These calculated values have been blurred a little, so none is exact

Within approximate HSE06 hybrid DFT, vanadium incorporated on the Si sublattice adjacent to a C vacancy defect in 4H-carborundum (space group P63mc, No. 186) is found to have a pairing energy (vanadium_Si⁻ + Vac_C⁻ ⇌ (vanadium_Si-Vac_C)²⁻, energy released on pairing) of 2.97 eV. Within approximate HSE06, the nearest-neighbour configuration of a single La atom replacing Zr and the N-on-O substitution in monoclinic ZrO2 is found to have a stabilization energy of the pair in La_Zr(-1) + N_O(+4) → La_Zr–N_O(+3) of 0.99 eV.